Properties predicted by machine learning for real and hypothetical materials:

ML-r2SCAN with HSE06 band edges run on MnPtPaO6 in C2/c, N on O's site, in the growth that favours it most (remark: further charges may be stable) finished: formation energy ΔEf with the Fermi level at the center of the bandgap = 3.87 eV
ML-r2SCAN with HSE06 band edges run on Zn4Ge2O7F2 in Cmcm, No. 63, Al incorporated on the Zn sublattice, in the growth environment that most promotes this defect (remark: further charges may be stable) finished: formation energy ΔEf with the Fermi level at the center of the bandgap = -0.49 eV
ML-r2SCAN with HSE06 band edges run on SiO2 in P3121, No. 152, S incorporated on the O sublattice, in the growth environment that most promotes this defect (remark: further charges may be stable) finished: formation energy ΔEf with the Fermi level at the center of the bandgap = 1.00 eV
ML-r2SCAN+rVV10 with HSE06 band edges run on CdZr3Se3S4 in R-3, No. 148, S-site vacancy, in the growth environment that most promotes this defect (remark: further charges may be stable) finished: formation energy ΔEf with the Fermi level at the center of the bandgap = 1.19 eV